formula & theory & remark & result \\
\hline
junction between In$_{0.6875}$Al$_{0.0625}$Ga$_{0.25}$As and InAs$_{0.875}$P$_{0.125}$, (001) orientation, at the in-plane lattice constant of GaSb & ML-HSE06 + SOC & this method failed a lab check & hole barrier from the first layer into the second 0.10 eV \\
KTaO$_{3}$ (110)–AgMg (110) interface & ML-r²SCAN+rVV10 with HSE06 band edges & - & electron barrier -0.50 eV \\